glassy Co76Nb17C7 / ML-r²SCAN (remark: a learned potential made the glass) / energy of formation from the elements 0.12 eV atom⁻¹
FrBaAgSiS4(100) surface (#82) / ML-r2SCAN+rVV10 / ionization potential (IP) 5.12 eV
SiTe (silicon monotelluride) (#5) / ML-HSE / clamped-ion dielectric permittivity ε(∞) 9.0
FeGe2 (C2/m) / ML-r²SCAN / bare plasma frequency ωpl 2.77 eV
PtSn (10-11) deposited on SnF3 (100) / ML-r2SCAN+rVV10 with HSE06 band edges (remark: this method failed a lab check) / n-type SBH 1.26 eV
CoSc6S5 (#12) / ML-r²SCAN / B0 94 GPa
SiO2-B2O3-K2O glass (28.1 mol% B2O3 and 15.8 mol% K2O, balance SiO2) / ML-r2SCAN+rVV10 (remark: a learned potential made the glass) / energy of formation from the elements -2.71 eV atom⁻¹
AgNiCoO4(011) surface (#10) / ML-r²SCAN / γ_surf 1.16 J/m²
monolayer SnSe2 on Pd(111) / ML-r2SCAN+rVV10 / unrelaxed work of adhesion 2.02 J/m²
Au (110) on a tetragonal GeO2 (100) substrate / ML-r2SCAN+rVV10 (remark: this method failed a lab check) / W_sep 0.56 J/m²
Ag2GeSeS2(110) surface (#1), from the bulk band edges / ML-HSE / ionization potential (IP) 6.24 eV
Fm-3m NaF(100) on F-43m TiNiSn(110) / ML-r2SCAN+rVV10 with HSE06 band edges / valence band step from TiNiSn to NaF -6.20 eV
Y3Cr11(100) surface (#71) / ML-r²SCAN / work function Φ 3.57 eV
1L GaTe on a CoSi2 (110) electrode / ML-r2SCAN+rVV10 / unrelaxed work of adhesion 0.65 J/m²
junction between GaP0.125As0.875 and Al0.75Ga0.25As0.9375Sb0.0625 on a (110) Ge substrate / ML-HSE06 + spin-orbit coupling (remark: this method failed a lab check) / conduction band step from GaAs0.875P0.125 to Al0.75Ga0.25As0.9375Sb0.0625 0.13 eV
Sr4Ti3O10 (I4/mmm) / ML-r2SCAN+rVV10 / B0 169 GPa